| Crystal | Theory | Schottky barrier height for electrons [eV] |
|---|---|---|
| Sr(111)/LiYF4(112) | ML-r2SCAN+rVV10 with HSE06 band edges | 2.11 |
| Au(001)/Y2O3(110) | ML-r2SCAN+rVV10 with HSE06 band edges | 3.16 |
| Au(111)/CaTiO3(001) | ML-r2SCAN+rVV10 with HSE06 band edges | 0.91 |
| Pb(001)/La2SiO5(100) | ML-r2SCAN+rVV10 with HSE06 band edges | 2.79 |
| Co(0001)/LiAlO2(100) | ML-r2SCAN+rVV10 with HSE06 band edges | 2.54 |
| W(110)/LiGaO2(010) | ML-r2SCAN+rVV10 with HSE06 band edges | 1.05 |
| Ni(001)/LiTaO3(10−10) | ML-r2SCAN+rVV10 with HSE06 band edges | 1.47 |
| Fe(110) on ZnTiO3(10−14) (ilmenite structure) | ML-r2SCAN+rVV10 with HSE06 band edges | 1.26 |
| Mo(110)/YOF(0001) | ML-r2SCAN+rVV10 with HSE06 band edges | 2.55 |
| Co(0001)/NaTaO3(120) | ML-r2SCAN+rVV10 with HSE06 band edges | 0.29 |
| Sb(0001)/Li2O(110) | ML-r2SCAN+rVV10 with HSE06 band edges | 4.51 |
| In(101)/Pb-ended PbTiO3(100) | ML-r2SCAN+rVV10 with HSE06 band edges | 1.08 |
| Cu(001)/PbF2(110) | ML-r2SCAN+rVV10 with HSE06 band edges | 2.27 |
| Al3Sc(111) on Y2SiO5(−111) (X2 oxyorthosilicate structure) | ML-r2SCAN+rVV10 with HSE06 band edges | 2.32 |
| Pd(001)/BeO(10−10) | ML-r2SCAN+rVV10 with HSE06 band edges | 5.83 |
| Al3Sc(111)/polar orthorhombic hafnia-type ZrO2(100) | ML-r2SCAN+rVV10 with HSE06 band edges | 1.16 |
| Ni(111)/LaPO4(001) | ML-r2SCAN+rVV10 with HSE06 band edges | 3.30 |
| Re(0001)/ZnWO4(010) | ML-r2SCAN+rVV10 with HSE06 band edges | 0.51 |
| CuZn(110) on Sr2TiO4(001) (K2NiF4 structure) | ML-r2SCAN+rVV10 with HSE06 band edges | 0.90 |
| Cr(110) on CuAlO2(01−12) (delafossite structure) | ML-r2SCAN+rVV10 with HSE06 band edges | 1.71 |
| Pd(001)/Nb2O5(100) | ML-r2SCAN+rVV10 with HSE06 band edges | 0.64 |
| Sb(0001)/SnO2(100) | ML-r2SCAN+rVV10 with HSE06 band edges | -0.59 |
| Pt(001)/KCl(001) | ML-r2SCAN+rVV10 with HSE06 band edges | 3.32 |
| Ru(0001) on LaScO3(100) (orthorhombic perovskite structure) | ML-r2SCAN+rVV10 with HSE06 band edges | 2.36 |
| Cu(001)/BaF2(110) | ML-r2SCAN+rVV10 with HSE06 band edges | 3.67 |
| Li(110)/ZnTiO3(10−14) | ML-r2SCAN+rVV10 with HSE06 band edges | 0.67 |
| Mo(110)/LaGaO3(010) | ML-r2SCAN+rVV10 with HSE06 band edges | 2.11 |
| Zn(0001) on C(111) (diamond structure) | ML-r2SCAN+rVV10 with HSE06 band edges | 3.74 |
| Al3Sc(111)/Ca-ended CaSnO3(010) | ML-r2SCAN+rVV10 with HSE06 band edges | 0.03 |
| Bi(0001)/SrO(001) | ML-r2SCAN+rVV10 with HSE06 band edges | 3.16 |
| Ni(111)/YPO4(100) | ML-r2SCAN+rVV10 with HSE06 band edges | 3.74 |
| Pd(001)/Li2CO3(001) | ML-r2SCAN+rVV10 with HSE06 band edges | 4.31 |